{"compound": "AgMn₂GaTe₄", "space_group": "No. 5", "method": "ML-HSE06", "predicted band gap [eV]": 1.92}
{"compound": "CuAu(101) on Li2SiO3(100) (lithium metasilicate structure)", "method": "ML-r2SCAN+rVV10", "remark": "this method failed a lab check", "work of interfacial separation per unit area [J m-2]": 0.51}
{"compound": "Sr₂Au₃In₅", "space_group": "No. 72", "method": "ML-r2SCAN", "ΔHf [eV/atom]": -0.59}
{"compound": "FrY(SeO₄)₂", "space_group": "No. 147", "method": "ML-r2SCAN", "ΔHf [eV/atom]": -1.68}
{"compound": "Si", "space_group": "No. 141", "system": "Al in dilute solid solution", "method": "ML-r2SCAN", "ΔH_sol (elemental solute reference) [eV]": 0.56}
{"compound": "amorphous Nb0.8Mg0.2O1.89N0.21 on monolayer WSe2", "method": "ML-r2SCAN with hybrid band edges", "remark": "a learned potential made the glass; this method failed a lab check", "ΔEc (insulator relative to the semiconductor) [eV]": -0.23}
{"compound": "LaFeGa (11-20)", "space_group": "No. 194", "method": "ML-PBEsol", "electron work function [eV]": 3.43}
{"compound": "TiPt₆Mg", "space_group": "No. 225", "method": "ML-r2SCAN", "K0 [GPa]": 235}
{"compound": "Rb2TiSn3O9·H2O", "space_group": "P212121", "method": "ML-r2SCAN", "effective mass of holes [m₀]": 12.3}
{"compound": "SrHf0.5Ge0.5O3/Ba0.5Ca0.5Zr0.25Hf0.75O3 on PrScO3(001)", "method": "an ML model of a dielectric-dependent hybrid + spin-orbit coupling", "remark": "this method failed a lab check", "ΔEc (second layer relative to the first layer) [eV]": -0.88}
{"compound": "Sc₂WN₄ (001)", "space_group": "No. 11", "method": "ML-r2SCAN", "ΔE_ads(CO) at the r²SCAN level [eV]": -0.74}
{"compound": "Al₃Sc(111) on a lithium niobate-structured LiNbO₃(11−20) substrate", "method": "ML-r2SCAN+rVV10 with HSE06 band edges", "electron injection barrier [eV]": 0.63}